Surrogate-model predictions

Re_Hf bound to a nearest-neighbour Hf vacancy with charge -1 in monoclinic HfO2 was studied in ML-predicted HSE06, where its activation energy for migration equals 3.5 eV.